Surrogate-model predictions

| formula | symmetry | system | functional | remark | result |
|---|---|---|---|---|---|
| ZnTe | F-43m | As on interstitial sites carrying total charge +1, zinc-blende | surrogate r2SCAN | - | energy barrier for diffusion (excluding formation) 0.47 eV |
| monoclinic ZrO2 | P21/c | nearest-neighbour pair of the B_Zr substitutional defect and N occupying one O site | ML-predicted HSE06 | - | complex binding energy for total charge +2 3.54 eV |
| corundum (Al2O3) | - | single Ta atom replacing Al and an interstitial Co atom side by side | ML-predicted HSE06 | - | fixed-charge binding energy for Ta_Al(+2) + Co_i(+2) → Ta_Al–Co_i(+4) -1.55 eV |
| zinc-blende GaSb | - | Ca substituting Ga and migrating via a Ga vacancy in the -4 charge state | estimated r2SCAN | - | hopping barrier for long-range diffusion 2.18 eV |
| Si-I | - | one C atom in an interstitial position as a nearest neighbour of Hf at a site normally held by Si | ML-predicted HSE06 | - | fixed-charge binding energy (q = -1) 0.73 eV |
| anatase TiO2 | - | +2 state of Te atom at an interstitial site | ML-predicted HSE06 | - | migration barrier 1.23 eV |
| tetragonal SrTiO3 | - | vacancy left by a missing Sr atom and substitutional Ge on the Sr site on neighbouring sites | estimated HSE06 | shallow levels aren't counted | energy of the +2/0 transition below the conduction band bottom 2.8 eV |
| ZrSiO4 | - | +3 state of the Sb interstitial, zircon-type | surrogate r2SCAN | - | rate-limiting migration barrier 1.41 eV |